ZnGa₂Te₄ in I-4, tetragonal
functional: ML-DD-r2SCANH with spin-orbit coupling
predicted band gap: 1.73 eV

Ca₅Co₂F₁₆ in C2, monoclinic
functional: ML-HSE06
predicted band gap: 3.91 eV

LuY3S6 in P21/m
functional: ML-GW (G0W0 from r2SCAN)
predicted band gap: 2.33 eV

LaV2SeS2 in P21/m
functional: ML-HSE06
predicted band gap: 0.50 eV

LiYMg₂S₄ in Pnnm, orthorhombic
functional: ML-HSE06
predicted band gap: 3.16 eV

CsCu2TaPo4 in Ama2
functional: ML-HSE06
predicted band gap: 1.51 eV

InBiO4 in C2/c
functional: ML-G0W0 with spin-orbit coupling
predicted band gap: 1.37 eV

LiVWO6 in Cm
functional: ML-DD-r2SCANH with spin-orbit coupling
predicted band gap: 4.83 eV

Ba2SrSb2 in P-3m1
functional: ML-HSE06
predicted band gap: 0.75 eV

RbCdCl₃ in Pnma, orthorhombic
functional: ML-HSE06
predicted band gap: 4.98 eV

Cu(CO)(HSO₄) in P2₁/c, monoclinic
functional: ML-HSE06
predicted band gap: 4.21 eV

NaMn₂₆Te₂₇ in Fm-3m, cubic
functional: ML-HSEsol
predicted band gap: 0.00 eV

CuCoRhF₆ in P4₂nm, tetragonal
functional: ML-HSE06
predicted band gap: 0.98 eV

Ge₃BiCl₉O₁₂ in R3, rhombohedral
functional: ML-DD-RSH-CAM with spin-orbit coupling
predicted band gap: 6.02 eV

MgGe₂Se₅ in P222₁, orthorhombic
functional: ML-HSE06
predicted band gap: 2.16 eV

NpCdP₁₀H₆C₂Cl₆ in P-1, triclinic
functional: ML-HSE06
predicted band gap: 2.51 eV

SrSc₂(P₂O₇)₂ in P-1, triclinic
functional: ML-HSE06
predicted band gap: 7.04 eV

Fe₄Si₅O₁₄(GeO₄) in Pm, monoclinic
functional: ML-HSE06
predicted band gap: 4.37 eV

Cu₂CdGe₃S₈ in P-4, tetragonal
functional: ML-HSE06
predicted band gap: 2.36 eV

Mg₂ZnO₃ in Imm2, orthorhombic
functional: ML-HSE06
predicted band gap: 4.06 eV

Zn₂Mn₃W(PO₄)₆ in P1, triclinic
functional: ML-HSE06
predicted band gap: 1.77 eV

Cs4Na2SbAs in P-6m2
functional: ML-HSE06
predicted band gap: 0.77 eV

La₅As₄S in I4/mmm, tetragonal
functional: ML-HSE06
predicted band gap: 0.00 eV

NaHgZn₂GaTe₅ in P2₁/m, monoclinic
functional: ML-HSE06
predicted band gap: 1.36 eV

Ti₂BiO in Cmmm, orthorhombic
functional: ML-HSE06
predicted band gap: 0.00 eV

PbMg₂ZrO₆ in R3, rhombohedral
functional: ML-HSE06
predicted band gap: 3.55 eV

K2ZrF6 in C2/c
functional: ML-HSE06
predicted band gap: 8.20 eV

MgCo2V3O8 in C2/m
functional: ML-HSE06
predicted band gap: 2.04 eV

RuV₃S₆ in P-1, triclinic
functional: ML-HSE06
predicted band gap: 0.46 eV

Ba₂Sc₂(Al₂O₅)(AlO₃)₂ in P-1, triclinic
functional: ML-HSE06
predicted band gap: 5.98 eV

CoCrSi2O6 in Pbca
functional: ML-HSE06
predicted band gap: 4.21 eV

Li₆Sr₃(BO₃)₄ in P-1, triclinic
functional: ML-HSE06
predicted band gap: 6.29 eV